Throughout this document, values are a machine-learned model's estimates of what the named functional would produce, not calculations or measurements. Some random noise has been added.

The ML-predicted r2SCAN meta-GGA data give the solute segregation energy (energy with the dopant at its preferred interface site less that with it in the semiconductor) for substitutional As on the Si site at an interface site in the Ba/Si(001) stack (remark: an idealized interface) as -0.9 eV.
The solute segregation energy (energy with the dopant at its preferred interface site less that with it in the semiconductor) for Co at an interstitial site at the buried interface of Ti2N-covered Si(001) (remark: an idealized interface), according to ML-predicted r2SCAN meta-GGA, is -2.6 eV.
For the interfacial segregation energy (energy at the preferred interface site, taking the semiconductor interior as zero) for Ta5Si3 (relaxed from COD 1528331) on SiGe(001) with substitutional B on the Si site at the interface (remark: an idealized interface), the ML-predicted r2SCAN meta-GGA value is -1.7 eV.
The ML-predicted r2SCAN meta-GGA functional places the segregation energy (final minus initial energy as the dopant leaves the semiconductor interior for the best interface site) for the Al interstitial where Pt (fcc) meets Si(110) (remark: an idealized interface) at about -2.1 eV.
In the ML-predicted r2SCAN meta-GGA description of Sb substituting for Ge at the interface of a-PrYO3 on Ge(001) (remark: an idealized interface; a learned potential made the glass), the segregation energy (energy change on moving the dopant from inside the semiconductor to its most stable interface site) is about -0.2 eV.
Our ML-predicted r2SCAN meta-GGA estimate of the energy of segregation (dopant at the optimal interface site minus dopant in the semiconductor) for YPd3 on Si(001) with one C atom in an interstitial position at the interface (remark: an idealized interface) is -2.8 eV.
With ML-predicted r2SCAN meta-GGA, the dopant segregation energy for the Ru interstitial in the interfacial region of BeAu/Si(001) (remark: an idealized interface) is -1.7 eV.
For the interface segregation energy (lowest-energy interface site minus semiconductor bulk site) for Nb (bcc) on Si(001) with a single B atom replacing Si at the interface (remark: an idealized interface), the ML-predicted r2SCAN meta-GGA value is -1.5 eV.
For the Bi-on-Si substitution at the junction of Lu3Si5 and Si(111) (remark: an idealized interface), the dopant segregation energy (positive if the dopant prefers the semiconductor interior to every interface site) at the ML-predicted r2SCAN meta-GGA level of theory is -1.14 eV.
The ML-predicted r2SCAN meta-GGA data give the bulk-to-interface segregation energy for TiIr on Si(110) with an interstitial Nb atom at the interface (remark: an idealized interface) as -1.8 eV.
For the interfacial dopant segregation energy of Ni at an interstitial site in the interfacial region of ScGe/Si(001) (remark: an idealized interface), ML-predicted r2SCAN meta-GGA yields -1.38 eV.
For the Pt interstitial at the Si(110) face beneath a layer of Be (remark: an idealized interface), the best-site segregation energy (interface minus semiconductor interior) at the ML-predicted r2SCAN meta-GGA level of theory is about -3.62 eV.
Checked the ML-predicted r2SCAN meta-GGA segregation energy (best interface site versus semiconductor bulk, negative values favour pile-up) for an extra Pd atom between lattice sites sitting between the Pt3In film and the Si(001) surface (remark: an idealized interface) and got -1.70 eV.
With the ML-predicted r2SCAN meta-GGA functional, the segregation energy (energy change on moving the dopant from inside the semiconductor to its most stable interface site) for Ta2C on Si(001) with the Mo interstitial at the interface (remark: an idealized interface) works out to about -3.49 eV.
The ML-predicted r2SCAN meta-GGA interfacial segregation energy for an interstitial H atom at the Eu/SiGe(001) interface (remark: an idealized interface) is about -2.97 eV.
The predicted best-site segregation energy for a-ErLaO3 on Si(001) with interstitial Ni at the interface (remark: an idealized interface; a learned potential made the glass), using ML-predicted r2SCAN meta-GGA, is -0.9 eV.
The segregation energy per atom (most stable interface position minus a position inside the semiconductor) for the Zr_i defect sitting between the CaGe film and the SiGe(001) surface (remark: an idealized interface), according to ML-predicted r2SCAN meta-GGA, is -1.0 eV.
